Estimates, from a fitted model

# ML-estimated Young's modulus E [GPa]; ML-estimated thermal conductivity λ [W m⁻¹ K⁻¹]; ML-estimated microhardness [GPa]; ML-estimated Debye temperature [kelvin]; ML-estimated coefficient of thermal expansion [10⁻⁶/K]
Ti0.2Zr0.8B2: 523 94 23.3 959 6.5
dichromium carbide (Cr2C): 330 10.1 15.3 662 10
LaK3Ge2O7: 72 1.54 3.77 342 13
Pd0.08Ni0.96Si1.93: 150 39.9 10.1 445 12
MnSe4: 48 1.75 1.61 205 19
Mo0.9Hf0.1 (Im-3m): 300 89 4.58 409 5.7
Ti0.92V0.08C: 460 31.1 31.4 914 8
Fe6MgSb4: 110 4.49 3.65 289 17
Li0.43Na0.57: 6.1 79 0.106 204 57
GeRb2Zn (Cmcm): 19 1.10 1.07 148 32
SnCd5: 33 53 0.68 146 28
NdN4Cu: 100 4.93 5.9 362 14
Cu2MnSi: 130 26.9 4.29 339 16
Ti0.38Ta0.62C: 534 42.4 30.4 672 7.1
YbKO2: 130 4.29 4.97 372 14
Co16La7: 65 9.7 3.45 203 12